Estimated by a model fitted to DFT

Crystal	Symmetry	Case	Method	Remark	Result
monoclinic HfO2	P21/c	interstitial Li next to interstitial N	ML-predicted HSE06	shallow levels aren't counted	+4/+3 thermodynamic level (from VBM) 0.96 eV
cubic Y2O3	Ia-3	1NN complex of one C atom in place of a host O atom with Y occupying one O site	estimated HSE06	shallow levels aren't counted	-2/-3 level, VBM-referenced 5.26 eV
SrTiO3	-	diffusing N interstitials with charge +5, tetragonal	ML-r2SCAN	-	migration barrier 1.78 eV
diamond cubic Si	Fd-3m	complex of the Ge-on-Si substitution and La on the Si sublattice at nearest-neighbour separation	ML-HSE06	-	stabilization energy of the pair in Ge_Si(0) + La_Si(-1) → Ge_Si–La_Si(-1) 0.06 eV